Formula, Functional, Remark, Schottky barrier height for electrons [eV]
CdSe(000-1)–Hf5Si3 interface, ML-r²SCAN with HSE06 band edges, this method failed a lab check, 0.0